Machine-learning estimates, not calculations

| compound | symmetry | case | theory | remark | result |
|---|---|---|---|---|---|
| bulk 2H-WSe2 | - | Zn on the W sublattice with the O-on-Se substitution as its nearest neighbour | ML-predicted HSE06 | - | charge-conserving binding energy for O_Se(0) + Zn_W(-1) → O_Se–Zn_W(-1) 0.39 eV |
| tetragonal TiSrO3 | I4/mcm, tetragonal | Ga substituting for O neighboring a vanadium interstitial defect | surrogate HSE06 | - | binding energy E_b (> 0 is attractive) for Ga_O••• + vanadium_i••• ⇌ (Ga_O-vanadium_i)•••••• -0.08 eV |
| diamond | - | single Cu interstitial directly beside Al at a site normally held by C | ML-HSE06 | shallow levels aren't counted | -1/-2 thermodynamic level (from VBM) 5.09 eV |
| polar orthorhombic HfO2 | Pca21 | Be atom occupying a Hf site next to an extra, interstitial N atom | ML-estimated HSE06 | - | binding energy (positive if they attract) (Be_Hf(-2) + N_i(+1) → Be_Hf–N_i(-1)) 1.72 eV |
| wurtzite GaN | - | S_N-V_N complex | surrogate HSE06 | - | binding energy associated with S_N(+1) + v_N(+1) → S_N–v_N(+2) -0.25 eV |
| cubic In2O3 | - | Ga occupying one In site and substitutional Si on the O site on neighbouring sites | surrogate HSE06 | - | neutral complex dissociation energy 0.93 eV |
| CuAu-type InGaAs2 | - | C_As-C_Ga complex, an ordered alloy | surrogate HSE06 | - | neutral binding energy 0.95 eV |
| 4H-SiC | P63mc | F_C-Mn_i pair | estimated HSE06 | - | binding energy (positive if they attract) (F_C(+1) + Mn_i(0) → F_C–Mn_i(+1)) 1.73 eV |
| w-AlN | - | Mn on Al's site next to interstitial Ni | estimated HSE06 | - | neutral complex dissociation energy 1.63 eV |
| Si | Fd-3m | interstitial Cl diffusion, diamond-cubic, charge -1 | estimated r2SCAN | - | energy barrier for diffusion (excluding formation) 1.16 eV |
| h-BN | - | In on B's site next to N on B's site | ML-estimated HSE06 | - | reaction energy gain for In_B(0) + N_B(0) → In_B–N_B(0) 0.92 eV |
| β-Ga2O3 | - | Sn_Ga substitutional defect immediately neighbouring an interstitial F atom | ML-estimated HSE06 | - | binding energy (Fermi level at the conduction band's bottom) 0.63 eV |
| zinc-blende ZnSe | F-43m | Ta on Zn's site next to a vacancy of Zn | ML-predicted HSE06 | shallow levels aren't counted | transition level above valence band (+1/0) 0.32 eV |
| zircon, ZrSiO4 | - | one Se atom in place of a host O atom in the first coordination shell of a single Ni atom replacing Si | ML-predicted HSE06 | shallow levels aren't counted | position of the +2/+1 level above the VBM 1.39 eV |
| rutile SnO2 | - | Ge_int(0) | ML-HSE06 | - | hopping barrier for long-range diffusion 0.63 eV |
| ZrO2 | P42/nmc | interstitial Se diffusion, tetragonal, charge +6 | surrogate r2SCAN | - | migration barrier 2.94 eV |
| HfZrO4 | Pc | complex of Y substituting for Zr and interstitial O, an ordered alloy | surrogate HSE06 | - | binding energy (positive if they attract) (Fermi level at the conduction band's bottom) 0.11 eV |
| zinc-blende GaAs | F-43m | Cl occupying one As site adjacent to the S-on-As substitution | ML-estimated HSE06 | shallow levels aren't counted | depth of the +3/+1 level below the CBM 0.74 eV |
| rhombohedral LaAlO3 | - | nearest-neighbor pair of an Al vacancy and Cd replacing a La atom | ML-predicted HSE06 | - | charge-conserving binding energy for Cd_La(-1) + v_Al(0) → Cd_La–v_Al(-1) 0.44 eV |
| wurtzite BeO | - | first-neighbour pair formed by an extra H atom between lattice sites and Sc on the Be sublattice | surrogate HSE06 | shallow levels aren't counted | ε(+2/0) above the valence band maximum 4.17 eV |
| Y2O3 | Ia-3 | Mn migration by the vacancy mechanism, bixbyite, on Y's site, paired with a vacancy of Y, charge +1 | ML-r2SCAN | - | migration barrier 2.86 eV |
| CdTe | - | 0 state of vacancy-mediated Si_Cd (V_Cd partner), zinc-blende | surrogate r2SCAN | - | migration barrier 2.1 eV |
| La2O3 | P-3m1 | Au interstitial carrying total charge +3, hexagonal | ML-estimated r2SCAN | - | kinetic barrier to long-range diffusion 1.45 eV |
| rock-salt MgO | - | one Mn atom in an interstitial position paired with the Be_Mg substitutional defect at nearest-neighbour distance | ML-HSE06 | - | binding energy with the Fermi level at the valence band's top 0.93 eV |